At the ML-HSE06 on a learned potential's paths level, Sr migration by the vacancy mechanism in SrRu2S6 (P-31m) (charge: 2, path: the easiest) shows an activation barrier for hopping of 1.54 eV.

At the ML-r2SCAN on a learned potential's paths level, Cr migration by the vacancy mechanism in Cr17FeSi36 (P4/mmm) (path: the easiest) shows an activation barrier for hopping of 3.17 eV.

At the ML-HSE06 on a learned potential's paths level, N migration by the vacancy mechanism in Ca3Hf2ZrN6 (C2/m) (charge: -3, path: the easiest) shows an activation barrier for hopping of 2.44 eV.

According to ML-HSE06 on a learned potential's paths, V_{Bi} migration in orthorhombic BiInO3 (bismuth indate) (Pbcm, No. 57) (ion charge: 3, path: the easiest) has an activation barrier for hopping of 2.40 eV.